Surrogate-model predictions

| crystal | method | remark | W_sep [J m-2] |
|---|---|---|---|
| Cmcm TaB(010) on P6/mmm HfB2(0001) | surrogate r2SCAN+rVV10 | - | 5.89 |
| P63/mmc Lu(0001) on P63/mmc Mg(0001) | surrogate r2SCAN+rVV10 | - | 2.01 |
| R-3m PtTe (0001)/Fm-3m Au (111) interface | surrogate r2SCAN+rVV10 | - | 1.14 |
| P6_3/mmc Ho (10-10)/Cmcm V2B3 (111) interface | surrogate r2SCAN+rVV10 | - | 3.82 |
| Cmc2_1 Si2N2O (100)/R-3m Ba3P2O8 (0001) interface | surrogate r2SCAN+rVV10 | - | 0.79 |
| Pm-3m NbIr3(110) on F-43m AlSb(110) | surrogate r2SCAN+rVV10 | this method failed a lab check: work of separation | 3.29 |
| Fm-3m Rh(111) on R-3c IrF3(0001) | surrogate r2SCAN+rVV10 | this method failed a lab check: work of separation | 2.2 |
| I4/mcm Ta2B(001) on I4/mmm VNi3(001) | surrogate r2SCAN+rVV10 | - | 6.13 |
| Li (110)–Hf-terminated SrHfO3 (010) interface | surrogate r2SCAN+rVV10 | this method failed a lab check: a work of adhesion's change between two substrates | 1.14 |
| Ag (001)–ScPO4 (100) interface | surrogate r2SCAN+rVV10 | this method failed a lab check: a work of adhesion's change between two substrates | 0.59 |
| Fm-3m NbN (100)/F-43m AgI (110) interface | surrogate r2SCAN+rVV10 | this method failed a lab check: work of separation | 0.57 |
| Fm-3m SrSe(100) on Fd-3m ZnAl2S4(100) | surrogate r2SCAN+rVV10 | - | 0.35 |
| P21/m TaS3(10-2) on I-4 Ni3P(110) | surrogate r2SCAN+rVV10 | - | 0.93 |
| Fm-3m Cu (100)/P-3m1 CaCd2P2 (10-11) interface | surrogate r2SCAN+rVV10 | this method failed a lab check: work of separation | 1.51 |
| Pm-3m TbMg (100)/R-3 Mo3Te4 (11-20) interface | surrogate r2SCAN+rVV10 | - | 2.54 |
| Fm-3m Cu(110) on Cmcm LaRh(001) | surrogate r2SCAN+rVV10 | - | 2.65 |